## amorphous Al20La14.9Si4.3O60.9
ML-HSE06 results
remark: a learned potential made the glass
estimated band gap including tail states: 5.34 eV

## orthorhombic magnesium indium germanide Mg3In2Ge3 (001) surface [Pnma, orthorhombic]
ML-r2SCAN results
surface energy γ: 0.60 J/m^2

## orthorhombic Ac2GeTe4 [Pnma, orthorhombic]
ML-r2SCAN+rVV10 results
estimated energy band gap: 1.17 eV

## Y4N2S3 [C2/m]
ML-HSE06 results
ε_inf: 5.48

## orthorhombic lithium copper sulfide LiCuS [Pnma, orthorhombic], lithium interstitial migration, ion charge: 1, path: the easiest
ML-HSE06 on a learned potential's paths results
E_mig: 0.20 eV

## SrP8 [Pm]
ML-r2SCAN results
hole mass: 0.95 m₀

## Ca2Pd3Ge2 [C2/m]
ML-r2SCAN results
plasma frequency ωp: 3.79 eV

## Zr/AlGaSb2 (001) metal-semiconductor junction
ML-r2SCAN results
interface energy E_int: -0.66 J/m^2